ML-r2SCAN+rVV10 predicts that the TaIrS4 bilayer (remark: this method failed a lab check) has a work of separation of 0.336 J/m2. ML-r2SCAN+rVV10 gives bilayer InSb2Se4Cl (remark: this method failed a lab check) a work of separation of 0.332 J/m2. ML-r2SCAN+rVV10 predicts that the TaS2Br2 bilayer (remark: this method failed a lab check) has a work of separation of 0.224 J/m2. ML-r2SCAN+rVV10 predicts that the VAgTe3 bilayer (remark: this method failed a lab check) has a work of separation of 0.359 J/m2. ML-r2SCAN+rVV10 predicts that the Zn2In2S5 bilayer (remark: this method failed a lab check) has a work of separation of 0.521 J/m2. ML-r2SCAN+rVV10 predicts that bilayer LuBr3 (remark: this method failed a lab check) has a work of separation of 0.180 J/m2. ML-r2SCAN+rVV10 predicts that bilayer I2Te3 (remark: this method failed a lab check) has a work of separation of 0.283 J/m2. ML-r2SCAN+rVV10 predicts that bilayer CoNiSe4 (remark: this method failed a lab check) has a work of separation of 0.686 J/m2. ML-r2SCAN+rVV10 predicts that bilayer ZnBr2 (remark: this method failed a lab check) has a work of separation of 0.189 J/m2. ML-r2SCAN+rVV10 gives bilayer Sc2Se5 (remark: this method failed a lab check) a work of separation of 0.377 J/m2. ML-r2SCAN+rVV10 gives the Zn3Ga2S6 bilayer (remark: this method failed a lab check) a work of separation of 0.399 J/m2. ML-r2SCAN+rVV10 predicts that the FeS bilayer (remark: this method failed a lab check) has a work of separation of 0.329 J/m2. ML-r2SCAN+rVV10 gives the Cu2H4S3Cl2 bilayer (remark: this method failed a lab check) a work of separation of 0.325 J/m2. ML-r2SCAN+rVV10 predicts that the PtI2 bilayer (remark: this method failed a lab check) has a work of separation of 0.313 J/m2. ML-r2SCAN+rVV10 predicts that the Lu2N bilayer (remark: this method failed a lab check) has a work of separation of 0.435 J/m2. ML-r2SCAN+rVV10 predicts that the INiTe4 bilayer (remark: this method failed a lab check) has a work of separation of 0.422 J/m2.